Values estimated by a neural network for materials that may not exist (not calculations):

compound, symmetry, method, remark, result
cubic ZrCdF₆, "Fm3̄m, cubic", ML-r²SCAN, -, effective mass (holes) 2.15 m0
1L-Sb₂Te₃ supported on molybdenum(110), -, ML-r²SCAN+rVV10 with HSE06 band edges, this method failed a lab check, n-type Schottky barrier -0.27 eV